Learned estimates of DFT results for materials that may not exist (not simulated directly).

Y4Ag2N (C2/m) by ML-DFT-r2SCAN -> shear modulus 32 GPa